Machine-learning estimates, not calculations

## Pm-3m Ti3AlC(100) on F-43m VFeSb(110)
ML-estimated r2SCAN+rVV10 results
remark: this method failed a lab check: work of separation
work of separation: 3.3 J/m²

## Zn (0001) on a Bi$_3$Se$_4$ (0001) substrate
ML-estimated r2SCAN+rVV10 results
work of separation: 0.4 J/m²